Estimates, from a fitted model

# ML-estimated Debye temperature θ_D [K]; ML-estimated formation energy [eV/atom]; ML-estimated atomic volume [Å³]
TaSe1.5S0.5: 203 -0.99 21.3
Ir<sub>0.8835</sub>Ru<sub>0.0465</sub>Te<sub>2</sub>: 215 -0.33 23.6
Mg0.99Cd0.01SiO3: 851 -3.20 9.65
Ba3Li3Cd3As5: 257 -0.88 25.0
MgRu<sub>3</sub>C (Pm-3m): 377 -0.02 12.62
Pb<sub>4</sub>Ce<sub>3</sub>Ge<sub>4</sub>: 192 -0.57 25.1
Ni<sub>4</sub>As<sub>6</sub>Se: 328 -0.29 15.72
CuPrP<sub>2</sub>: 334 -0.98 18.52